P63/mmc Ti(10-10) on I-42d CdSnAs2(110)
functional: ML-r²SCAN+rVV10
remark: this method failed a lab check
work of separation: 3.0 J/m²

Fd-3m C(111)/I-42d CuInSe2(110) stack, lattice match 2
functional: ML-r²SCAN+rVV10
remark: this method failed a lab check
work of separation: 2.2 J/m²

F-43m AlP(110)/Fm-3m SrF2(111) stack
functional: ML-r²SCAN+rVV10
remark: this method failed a lab check
work of separation: 1.1 J/m²

Fm-3m Th(100)/F-43m GaAs(110) stack, lattice match 2
functional: ML-r²SCAN+rVV10
remark: this method failed a lab check
work of separation: 2.1 J/m²

P4_2/mnm MgF2(101)/P6_3/mmc SrAgP(10-12) stack
functional: ML-r²SCAN+rVV10
remark: this method failed a lab check
work of separation: 0.7 J/m²

P6_3/mmc Mg(0001)/Pm-3m YZn(111) stack
functional: ML-r²SCAN+rVV10
remark: this method failed a lab check
work of separation: 1.8 J/m²

P2_1/c LaTaO4(001)/I4/mmm La2O2Te(101) stack, lattice match 2
functional: ML-r²SCAN+rVV10
remark: this method failed a lab check
work of separation: 1.3 J/m²

Fm-3m NaI(110)/P-4m2 Ga2AsP(112) [zincblende (110)] stack
functional: ML-r²SCAN+rVV10
remark: this method failed a lab check
work of separation: 0.3 J/m²

F-43m TiCoSb(110) on R-3m CaGa2As2(11-20)
functional: ML-r²SCAN+rVV10
remark: this method failed a lab check
work of separation: 1.9 J/m²

Fm-3m PrH2(111) on Fm-3m CoSi2(110), fit 2
functional: ML-r²SCAN+rVV10
remark: this method failed a lab check
work of separation: 2.4 J/m²

Fm-3m Au(111)/Amm2 BaTiO3(010) stack
functional: ML-r²SCAN+rVV10
remark: this method failed a lab check
work of separation: 0.7 J/m²

C2/c SrAl4O7(100)/I4_1/a SrAu2O4(112) stack
functional: ML-r²SCAN+rVV10
remark: this method failed a lab check
work of separation: 1.8 J/m²

P2_1/c La2SiO5(100)/P4/nmm LaOF(100) stack
functional: ML-r²SCAN+rVV10
remark: this method failed a lab check
work of separation: 1.5 J/m²

Pm-3m CoAl(100) on I41/amd TbPO4(110)
functional: ML-r²SCAN+rVV10
remark: this method failed a lab check
work of separation: 1.4 J/m²

R-3 La4Ti3O12(10-14)/Pm-3m SrTiO3(100) stack
functional: ML-r²SCAN+rVV10
remark: this method failed a lab check
work of separation: 1.7 J/m²

Pm-3m FeCo(110)/F-43m AlAs(110) stack, lattice match 3
functional: ML-r²SCAN+rVV10
remark: this method failed a lab check
work of separation: 2.4 J/m²